Surrogate-model predictions

- ZrO2 [P21/c], Mo_int carrying total charge 0, monoclinic: surrogate r2SCAN hopping barrier for long-range diffusion 2.67 eV
- SiC, Ti_int, q = +3, 4H: ML-r2SCAN diffusion barrier 2.71 eV